Neural-network predictions for known or invented materials.

HfN/ZnS (001) metal-semiconductor junction by ML-r2SCAN meta-GGA -> interface energy 0.43 J/m²
In₀.₆₂₅Ga₀.₃₇₅P/In₀.₀₆₂₅Al₀.₉₃₇₅As₀.₁₂₅P₀.₈₇₅ heterojunction, (001) orientation, at the in-plane lattice constant of AlP by ML-HSE06 + SOC (remark: this method failed a lab check) -> electron barrier from the first layer into the second -0.28 eV
GeNbO₃F (Cc, monoclinic), (001) slab by ML-r2SCAN meta-GGA -> surface energy 0.42 J/m²
PtGa₂/GaAs (110) metal-semiconductor junction by ML-r2SCAN meta-GGA -> interface energy 0.92 J/m²
SrMg₂As₂ (0001)/ZnAl₂O₄ (111) by ML-r2SCAN+rVV10 (remark: this method failed a lab check) -> work of separation 2.59 J/m²
Sc₃BP₄Ir₃Au₃ (Pm3̄m, cubic), Ir_Sc–Sc_Ir double antisite, charge: 0 by ML-r2SCAN meta-GGA -> energy to exchange two nearby atoms 2.72 eV
a-MgO-SiO₂-Y₂O₃ (44.7 mol% SiO₂ and 6.4 mol% Y₂O₃, balance MgO) by an ML model of a learned potential -> density 3.06 g/cm³
a-SiO₂-B₂O₃-CaO-Y₂O₃ (26.6 mol% CaO, 20.3 mol% B₂O₃ and 6.3 mol% Y₂O₃, balance SiO₂) by ML-r2SCAN meta-GGA (remark: a learned potential made the glass) -> static dielectric constant 7.14
Ba₈Pd₂₃NbO₃₂ (Imm2, orthorhombic), (100) slab by ML-r2SCAN meta-GGA -> surface energy 1.39 J/m²
amorphous Ta₂O₅-doped WO₃ (5.8 mol% Ta₂O₅) by ML-r2SCAN+rVV10 (remark: a learned potential made the glass) -> formation energy -2.28 eV/atom
Zn₁₄InGa₃O₂₀ (P2₁/m, monoclinic) by ML-r2SCAN meta-GGA -> hole mass 2.47 m_e
YFeSi₃ (I4mm, tetragonal) by ML-r2SCAN meta-GGA -> formation energy -0.47 eV per atom
NaSbO₃/LaAl₀.₅Sc₀.₅O₃ heterojunction, (001) orientation, at the in-plane lattice constant of NdScO₃ by an ML model of a dielectric-dependent hybrid + SOC (remark: this method failed a lab check) -> hole barrier from the first layer into the second -0.50 eV
Li₄Ca₂Al₆AgIr₇ (P312, trigonal) by ML-r2SCAN meta-GGA -> formation energy -0.64 eV per atom
Ag3SbSe4 (I-42m), (102) surface by ML-RPBE -> adsorption energy of O by RPBE 2.11 eV
Pb3Ir on amorphous Al2O3 by ML-r2SCAN meta-GGA (remark: a learned potential made the glass) -> unrelaxed work of separation 0.24 J/m²
a-Nb₄₇Sb₃₁Se₂₂ by ML-r2SCAN+rVV10 (remark: a learned potential made the glass) -> formation energy -0.28 eV/atom
KYS2 (R-3m) by ML-r2SCAN+rVV10 and HSE06 -> electronic permittivity 4.38
YBi₃Fe₄O₁₂ (Pm, monoclinic), (010) slab by ML-r2SCAN+U -> ionization energy 5.66 eV
BaAl₂Sb₂O₇ (R32, rhombohedral), V_O by ML-DD-RSH-CAM (remark: further charges may be stable) -> transition level above valence band (+1/0) 2.72 eV
NiBSn (R3̄m, rhombohedral), (0001) slab by an ML model of the study of adsorption in HSE06 (starting from r2SCAN's structures) -> adsorption energy of CO by HSE06 -0.07 eV
Ba₂P₄PtO₁₃ (P3, trigonal) by ML-HSE06 hybrid DFT -> predicted band gap 4.01 eV
ordered GaSb₀.₇₅As₀.₂₅ (I4̄2m, tetragonal), temperature: 300 by ML-r2SCAN meta-GGA -> mean lattice thermal conductivity with one isotope of each element at 300 K by the Boltzmann equation in r2SCAN 23.0 W/(m K)
BaPd₃Hf₄O₁₂ (Im3̄, cubic) by ML-r2SCAN meta-GGA (remark: without LO-TO splitting) -> highest zone-center phonon 721 cm⁻¹
PdBi₂/ZnO (0001) metal-semiconductor junction by ML-r2SCAN meta-GGA -> interface energy 1.10 J/m²
CuAlS₂ (110) with a rhombohedral LaAlO₃ (011̄2) overlayer by ML-r2SCAN+rVV10 with HSE06 band edges -> valence offset (film less substrate) -1.67 eV
CaSc₈Mo₄ (I4/mmm, tetragonal) by ML-r2SCAN meta-GGA -> predicted band gap 0.00 eV
Re solute in Al at 500 K by ML-r2SCAN meta-GGA -> free energy of segregation to grain boundaries -0.30 eV
Cu₂ZnSnSe₄ (100) with a RuP₂ (101) overlayer by ML-r2SCAN+rVV10 with HSE06 band edges -> valence offset (film less substrate) 0.00 eV
CuAlGeS₄ (I4̄, tetragonal), Ga_Ge, at the allowed chemical potentials that minimize its formation energy by ML-r2SCAN with HSE06 band edges (remark: further charges may be stable) -> formation energy with Fermi level in mid gap 0.01 eV
LuOBr (P4/nmm, tetragonal), 300 K by ML-r2SCAN+rVV10 -> isotopically pure lattice thermal conductivity 5.9 W/(m K)
EuAlNpO6 (P312) by ML-HSE06 hybrid DFT -> predicted band gap 2.28 eV